## orthorhombic AsS [No. 60], N_{S} defect, defect formation energy minimized over growth conditions
ML-r2SCAN+rVV10 with HSE06 band edges results
remark: further charges may be stable
defect formation enthalpy with the Fermi energy at midgap: 2.28 eV

## tetragonal ordered Cd0.5Zn0.5SiAs2 [No. 82], Ir_{Zn} defect
an ML model of the study of a defect (r2SCAN, against HSE06's band edges) results
remark: further charges may be stable
defect formation energy E_f (E_F at midgap, most favorable chemical potentials): 2.41 eV

## tetragonal CuZn2AlO4 [No. 121], Cu_{Zn} defect, defect formation energy minimized over growth conditions
ML-r2SCAN with HSE06 band edges results
remark: further charges may be stable
defect formation enthalpy with the Fermi energy at midgap: 0.21 eV

## monoclinic Ba2GeO4 [No. 14], Ba_{i} defect, defect formation energy minimized over growth conditions
ML-r2SCAN with HSE06 band edges results
remark: further charges may be stable
defect formation enthalpy with the Fermi energy at midgap: 3.19 eV